Predictions of a model fitted to DFT (not simulated directly)

amorphous SiO2/HfO2 with a mixed-oxide dipole layer (75% Mo, 25% Ag); ML-r2SCAN meta-GGA (remark: a learned potential made the glass; this method failed a lab check; the HfO2 is largely crystalline); gate threshold voltage shift: -0.510 V
amorphous SiO2/HfO2 with an oxide layer of 75% V and 25% Lu; ML-r2SCAN meta-GGA (remark: a learned potential made the glass; this method failed a lab check; the HfO2 is largely crystalline); gate threshold voltage shift: -0.147 V
amorphous SiO2/HfO2 with a mixed-oxide dipole layer (75% Ho, 25% Rb); ML-r2SCAN meta-GGA (remark: a learned potential made the glass; this method failed a lab check; the HfO2 is largely crystalline); gate threshold voltage shift: -0.762 V
a-SiO2/a-HfO2 (oxide layer: 50% In + 50% Nb, 10.9×10¹⁴ cations/cm²); ML-r2SCAN meta-GGA (remark: a learned potential made the glass; this method failed a lab check; the HfO2 is largely crystalline); gate threshold voltage shift: -0.139 V
amorphous SiO2/HfO2 with a mixed-oxide dipole layer (75% Ga, 25% Y); ML-r2SCAN meta-GGA (remark: a learned potential made the glass; this method failed a lab check; the HfO2 is largely crystalline); gate threshold voltage shift: -0.034 V
amorphous SiO2/HfO2 stack with a layer of cesium oxide at a cation areal density of 3.6×10¹⁴ cm⁻²; ML-r2SCAN meta-GGA (remark: a learned potential made the glass; this method failed a lab check; the HfO2 is largely crystalline); gate threshold voltage shift: -2.185 V
amorphous SiO2/HfO2 with an oxide layer of 75% Ga and 25% Al; ML-r2SCAN meta-GGA (remark: a learned potential made the glass; this method failed a lab check; the HfO2 is largely crystalline); gate threshold voltage shift: 0.151 V
amorphous SiO2/HfO2 with a mixed-oxide dipole layer (75% Ti, 25% Sm); ML-r2SCAN meta-GGA (remark: a learned potential made the glass; this method failed a lab check; the HfO2 is largely crystalline); gate threshold voltage shift: -0.159 V
amorphous SiO2/HfO2 with a mixed-oxide dipole layer (75% Y, 25% Ce); ML-r2SCAN meta-GGA (remark: a learned potential made the glass; this method failed a lab check; the HfO2 is largely crystalline); gate threshold voltage shift: -0.442 V
amorphous SiO2/HfO2 with an oxide layer of 50% Ba and 50% In; ML-r2SCAN meta-GGA (remark: a learned potential made the glass; this method failed a lab check; the HfO2 is largely crystalline); gate threshold voltage shift: -0.909 V
amorphous SiO2/HfO2 with a mixed-oxide dipole layer (75% V, 25% Pm); ML-r2SCAN meta-GGA (remark: a learned potential made the glass; this method failed a lab check; the HfO2 is largely crystalline); gate threshold voltage shift: -0.276 V
amorphous SiO2/HfO2 with a mixed-oxide dipole layer (75% Dy, 25% Ta); ML-r2SCAN meta-GGA (remark: a learned potential made the glass; this method failed a lab check; the HfO2 is largely crystalline); gate threshold voltage shift: -0.268 V
amorphous SiO2/HfO2 stack with a layer of scandium oxide at a cation areal density of 10.9×10¹⁴ cm⁻²; ML-r2SCAN meta-GGA (remark: a learned potential made the glass; this method failed a lab check; the HfO2 is largely crystalline); gate threshold voltage shift: -0.118 V
amorphous SiO2/HfO2 with a mixed-oxide dipole layer (75% Yb, 25% Be); ML-r2SCAN meta-GGA (remark: a learned potential made the glass; this method failed a lab check; the HfO2 is largely crystalline); gate threshold voltage shift: -0.227 V
amorphous SiO2/HfO2 with a mixed-oxide dipole layer (75% Ba, 25% Bi); ML-r2SCAN meta-GGA (remark: a learned potential made the glass; this method failed a lab check; the HfO2 is largely crystalline); gate threshold voltage shift: -1.297 V
amorphous SiO2/HfO2 with a mixed-oxide dipole layer (75% Zr, 25% Sr); ML-r2SCAN meta-GGA (remark: a learned potential made the glass; this method failed a lab check; the HfO2 is largely crystalline); gate threshold voltage shift: -0.417 V